Read every value below as a machine-learned estimate of what the stated method would give, not as a calculation or measurement. Some random noise has been added.

The ML-estimated r²SCAN value of the relaxed work of adhesion for a layer of Sn(100) on a substrate of B-terminated ScB₂(0001) with O at an areal density of 3.6 nm^-2 sandwiched between them (remark: not checked against measurements) is 1.45 J m-2.
The ML-estimated r2SCAN+rVV10 prediction for the relaxed work of separation of KBr(001) coated with Tl(0001), with a sheet density of 1.3e15 P atoms per cm² at the boundary (remark: this method failed a lab check: a work of adhesion's change between two substrates) is 0.4 J m-2.
For Ir(111) bonded to α-silicon nitride-type Si₃N₄(0001) with S at an areal density of 1.9 nm^-2 in between (remark: not checked against measurements), the relaxed work of separation expected from ML-estimated r²SCAN is 1.22 J m-2.
Applied to a layer of Ag(001) on a substrate of Al-terminated Ti₂AlN(0001) with 6.5 F atoms per square nanometre sandwiched between them (remark: this method has passed no lab check, and failed one on pairs that react), ML-estimated r2SCAN+rVV10 gives the relaxed separation work (lower of the values for leaving the impurity on the film or on the substrate) as about 1.1 J m-2.
As for Pt(001) on ZnO(10-10) with F at a dose of 4.8e14 cm^-2 between them (remark: not checked against measurements), the interfacial work of separation (both surfaces relaxed, impurity retained by the one that binds it more strongly) with ML-estimated r²SCAN comes out at 0.5 J m-2.
ML-estimated r²SCAN puts the relaxed work of separation (cost per unit area of detaching the film, with the impurity on the more favourable face) for an interface holding a sheet density of 5.7e14 O atoms per cm² between Y(0001) and Ta₂C(01-11) (remark: not checked against measurements) at 2.0 J m-2.
System: Re(0001)/Ta-terminated Ta₂B(001) with B at a coverage of 0.13 ML between film and substrate (remark: this method has passed no lab check, and failed one on pairs that react); functional: ML-estimated r2SCAN+rVV10; relaxed film-substrate work of separation: 5.4 J m-2.
The ML-estimated r2SCAN+rVV10 relaxed adhesion energy (work per area to split the interface, minimized over which surface keeps the impurity) for CuAu(101) on Zr-terminated ZrB₂(0001) with 9.0e14 atoms/cm² of N trapped beneath the film (remark: this method has passed no lab check, and failed one on pairs that react) is 1.7 J m-2.
For the interfacial work of separation (both surfaces relaxed, impurity retained by the one that binds it more strongly) of Ir(111) in contact with YTaO₄(010) across an interface containing 3.7e14 C atoms per square centimetre (remark: this method failed a lab check: a work of adhesion's change between two substrates), ML-estimated r2SCAN+rVV10 yields about 0.49 J m-2.
In ML-estimated r²SCAN, the work of separation (relaxed separated slabs minus the joined interface, per unit area, with the impurity on its preferred side) associated with Sb(0001) bonded to W₂C(111) with 12.2 atoms of H per square nanometre in between (remark: not checked against measurements) is about 0.0 J m-2.
The ML-estimated r²SCAN value of the relaxed separation work (lower of the values for leaving the impurity on the film or on the substrate) for Ag(111) on Ti-terminated Ti₂SC(0001) with a sheet density of 8.1e14 Mg atoms per cm² where the two meet (remark: not checked against measurements) is 2.1 J m-2.
We consider Ti-terminated TiB₂(0001) covered first with 1.3e15 F atoms per square centimetre and then with NiAl(110) (remark: this method has passed no lab check, and failed one on pairs that react), for which the ML-estimated r2SCAN+rVV10 work of adhesion (energy per area to part the interface into relaxed surfaces, leaving the impurity where the energy is lower) is 0.3 J m-2.
The ML-estimated r2SCAN+rVV10 functional places the relaxed separation work (lower of the values for leaving the impurity on the film or on the substrate) for Rh(111)/LaAlO₃(10-14) with 6.6e14 atoms/cm² of Mg between film and substrate (remark: this method failed a lab check: a work of adhesion's change between two substrates) at about 1.5 J m-2.
Evaluating the relaxed work of separation for Pd(111) on baddeleyite-type HfO₂(111) with 0.87 ML of F where the two meet (remark: not checked against measurements) with ML-estimated r²SCAN gives 1.1 J m-2.
For Pt₃Sn(111) in contact with S-terminated Ti₂SC(0001) across an interface containing N impurities at 6.1e14 cm⁻² (remark: this method has passed no lab check, and failed one on pairs that react), the ML-estimated r2SCAN+rVV10 work of separation (relaxed, with the impurity staying on whichever surface gives the lower energy) is 0.6 J m-2.
The short answer is that the ML-estimated r2SCAN+rVV10 interfacial work of separation for Mo-terminated Mo₃Si(001) coated with CoAl(110), with an amount of O equivalent to 0.75 ML at the boundary (remark: this method has passed no lab check, and failed one on pairs that react) is 1.7 J m-2.
Entry for the Cu(111)/Ta-terminated tungsten carbide-type TaN(0001) interface with F at a dose of 5.8e14 cm^-2 (remark: this method has passed no lab check, and failed one on pairs that react): ML-estimated r2SCAN+rVV10 interfacial work of separation = 1.59 J m-2.
